Estimated by a model fitted to DFT

## 4H-silicon carbide, P-Ge pair (PSi–GeC)
ML-estimated HSE06 hybrid DFT results
binding energy E$_{b}$ for neutral pair from neutral constituents (positive if bound): 0.46 eV

## B4 zinc(II) oxide, In-Ga pair (InZn–GaO)
estimated HSE06 hybrid DFT results
binding energy E$_{b}$ for ($\mathrm{Ga_{O}}$–$\mathrm{In_{Zn}}$)$^{••••}$ from $\mathrm{Ga_{O}}^{•••}$ + $\mathrm{In_{Zn}}^{•}$ (positive if bound): -1.26 eV

## 2H-tungsten disulphide, Nb-Ga pair (NbW–GaW)
ML-predicted HSE06 hybrid DFT results
binding energy E$_{b}$ for ($\mathrm{Ga_{W}}$–$\mathrm{Nb_{W}}$)$^{×}$ from $\mathrm{Ga_{W}}^{×}$ + $\mathrm{Nb_{W}}$′ + h⁺ (positive if bound): 0.13 eV

## IGZO (#10), In-vacancy pair ($\mathrm{In_{i}}$–$\mathrm{V_{Zn}}$), modeled as an ordered alloy
ML-predicted HSE06 hybrid DFT results
binding energy E$_{b}$ for ($\mathrm{V_{Zn}}$–$\mathrm{In_{i}}$)$^{••}$ from $\mathrm{V_{Zn}}$′ + $\mathrm{In_{i}}^{•••}$ (positive if bound): 4.05 eV

## anatase titania, N-H pair ($\mathrm{N_{i}}$–$\mathrm{H_{i}}$)
ML-predicted HSE06 hybrid DFT results
binding energy E$_{b}$ for ($\mathrm{H_{i}}$–$\mathrm{N_{i}}$)$^{••••}$ from $\mathrm{H_{i}}^{•}$ + $\mathrm{N_{i}}^{•••}$ (positive if bound): 0.08 eV

## monoclinic hafnium dioxide (#14), Sr-Be pair (SrHf–BeHf)
ML-HSE06 hybrid DFT results
binding energy E$_{b}$ for neutral pair from neutral constituents (positive if bound): 2.13 eV

## α-aluminium oxide, K-vacancy pair ($\mathrm{K_{i}}$–$\mathrm{V_{O}}$)
estimated HSE06 hybrid DFT results
binding energy E$_{b}$ for ($\mathrm{V_{O}}$–$\mathrm{K_{i}}$)′ from $\mathrm{V_{O}}^{×}$ + $\mathrm{K_{i}}$′ (positive if bound): 2.62 eV

## sphalerite zinc(II) selenide, Ta-S pair (TaZn–SSe)
ML-HSE06 hybrid DFT results
binding energy E$_{b}$ for ($\mathrm{S_{Se}}$–$\mathrm{Ta_{Zn}}$)$^{×}$ from $\mathrm{S_{Se}}^{×}$ + $\mathrm{Ta_{Zn}}^{×}$ (positive if bound): 0.21 eV

## h-BN (P63/mmc), I on N's site next to Ti on B's site
estimated HSE06 hybrid DFT results
binding energy E$_{b}$ for ($\mathrm{I_{N}}$–$\mathrm{Ti_{B}}$)$^{•}$ from $\mathrm{I_{N}}^{•}$ + $\mathrm{Ti_{B}}^{×}$ (positive if bound): 2.99 eV

## diamond cubic silicon (#227), Ni-Cr pair ($\mathrm{Ni_{i}}$–$\mathrm{Cr_{i}}$)
estimated HSE06 hybrid DFT results
binding energy E$_{b}$ for E$_{F}$ at the VBM (positive if bound): 0.22 eV

## zinc-blende AlAs (F-43m), N on As's site next to N on As's site
ML-predicted HSE06 hybrid DFT results
binding energy E$_{b}$ for ($\mathrm{N_{As}}$–$\mathrm{N_{As}}$)$^{×}$ from $\mathrm{N_{As}}^{×}$ + $\mathrm{N_{As}}^{×}$ (positive if bound): -0.22 eV

## alpha-quartz silicon dioxide (#154), vacancy-Fe pair (VSi–FeSi)
ML-HSE06 hybrid DFT results
binding energy E$_{b}$ for ($\mathrm{Fe_{Si}}$–$\mathrm{V_{Si}}$)′′′′ from $\mathrm{Fe_{Si}}$′ + $\mathrm{V_{Si}}$′′′ (positive if bound): -0.8 eV

## zinc-blende ZnS (F-43m), N on S's site next to Te on S's site
estimated HSE06 hybrid DFT results
binding energy E$_{b}$ for ($\mathrm{N_{S}}$–$\mathrm{Te_{S}}$)$^{•}$ from $\mathrm{N_{S}}^{×}$ + $\mathrm{Te_{S}}^{•}$ (positive if bound): 1.26 eV

## ordered Hf$_{0.5}$Zr$_{0.5}$O$_{2}$ (#7), N-Be pair ($\mathrm{N_{i}}$–$\mathrm{Be_{i}}$), modeled as an ordered alloy
ML-predicted HSE06 hybrid DFT results
binding energy E$_{b}$ for ($\mathrm{Be_{i}}$–$\mathrm{N_{i}}$)$^{•}$ from $\mathrm{Be_{i}}^{••}$ + $\mathrm{N_{i}}$′ (positive if bound): 1.04 eV

## monoclinic zirconium oxide (#14), Ti-Si pair (TiZr–SiO)
ML-estimated HSE06 hybrid DFT results
binding energy E$_{b}$ for E$_{F}$ at midgap (positive if bound): 1.35 eV

## beta-silicon nitride (#176), S-Nb pair (SN–NbSi)
ML-HSE06 hybrid DFT results
binding energy E$_{b}$ for ($\mathrm{Nb_{Si}}$–$\mathrm{S_{N}}$)′′ from $\mathrm{Nb_{Si}}$′ + $\mathrm{S_{N}}$′ (positive if bound): 1.16 eV

## cubic diamond (carbon), Fe-O pair ($\mathrm{Fe_{i}}$–$\mathrm{O_{C}}$)
surrogate HSE06 hybrid DFT results
binding energy E$_{b}$ for neutral pair from neutral constituents (positive if bound): 4.48 eV

## monoclinic gallia, Te-C pair (TeO–CGa)
ML-HSE06 hybrid DFT results
binding energy E$_{b}$ for ($\mathrm{C_{Ga}}$–$\mathrm{Te_{O}}$)$^{•}$ from $\mathrm{C_{Ga}}^{•}$ + $\mathrm{Te_{O}}^{×}$ (positive if bound): 1.47 eV

## rutile germanium oxide (#136), Mn-Mn pair ($\mathrm{Mn_{i}}$–$\mathrm{Mn_{i}}$)
ML-estimated HSE06 hybrid DFT results
binding energy E$_{b}$ for E$_{F}$ at midgap (positive if bound): 0.01 eV

## hexagonal La2O3 (P-3m1), Ti on La's site next to interstitial O
estimated HSE06 hybrid DFT results
binding energy E$_{b}$ for ($\mathrm{Ti_{La}}$–$\mathrm{O_{i}}$)′ from $\mathrm{Ti_{La}}^{•}$ + $\mathrm{O_{i}}$′′ (positive if bound): 1.09 eV

## tetragonal strontium titanium oxide (#140), K-Hf pair ($\mathrm{K_{i}}$–$\mathrm{Hf_{Sr}}$)
ML-predicted HSE06 hybrid DFT results
binding energy E$_{b}$ for ($\mathrm{Hf_{Sr}}$–$\mathrm{K_{i}}$)$^{•••}$ from $\mathrm{Hf_{Sr}}^{••}$ + $\mathrm{K_{i}}^{•}$ (positive if bound): 0.1 eV

## w-aluminum nitride, H-Sn pair ($\mathrm{H_{i}}$–$\mathrm{Sn_{Al}}$)
surrogate HSE06 hybrid DFT results
binding energy E$_{b}$ for ($\mathrm{Sn_{Al}}$–$\mathrm{H_{i}}$)$^{×}$ from $\mathrm{Sn_{Al}}^{•}$ + $\mathrm{H_{i}}$′ (positive if bound): 1.08 eV

## ceria (CeO2) (Fm-3m), K on Ce's site next to Zr on Ce's site
surrogate HSE06 hybrid DFT results
binding energy E$_{b}$ for ($\mathrm{K_{Ce}}$–$\mathrm{Zr_{Ce}}$)$^{×}$ from $\mathrm{K_{Ce}}^{×}$ + $\mathrm{Zr_{Ce}}^{×}$ (positive if bound): 0.82 eV

## rutile SnO2 (P42/mnm), Al on Sn's site next to interstitial Li
ML-predicted HSE06 hybrid DFT results
binding energy E$_{b}$ for ($\mathrm{Al_{Sn}}$–$\mathrm{Li_{i}}$)$^{•}$ from $\mathrm{Al_{Sn}}^{×}$ + $\mathrm{Li_{i}}^{•}$ (positive if bound): 0.32 eV